Compound; Space group; System; Theory; Remark; Result
KNa2Sc3Cd3F18; P-1; -; ML-r2SCAN meta-GGA; -; electronic contribution to the dielectric constant 2.25
Co₃MgP₂; C2/m; -; ML-r2SCAN meta-GGA; -; predicted band gap Eg 0.00 eV
Ba₃U₃Sb₄P₄Ru₈; Immm; -; ML-r2SCAN meta-GGA; -; intraband plasma frequency 1.75 eV
MnCsP; P4/nmm; pair of Mn_Cs and Cs_Mn antisite defects, charge: 0; ML-r2SCAN meta-GGA; -; swap energy ΔE_swap for two nearby atoms 3.99 eV
C₁₀H₁₆ClNO₄ (001); P2₁/m; -; ML-r²SCAN+rVV10; -; valence band maximum below the vacuum level 5.82 eV
LiNi8PdIO13; P1; -; ML-r2SCAN meta-GGA; -; electronic contribution to the dielectric constant 6.19
LaSn₃ (110) [Pm-3m] on a TiP₂S₆ (100) [Fdd2] substrate; -; -; ML-r²SCAN+rVV10; this method failed a lab check; work of separation 0.85 J m⁻²
Ag₃Zn₂₁La₂₄Ge₈; R3m; -; ML-r2SCAN meta-GGA; without LO-TO splitting; top zone-centre optical mode 200 cm-1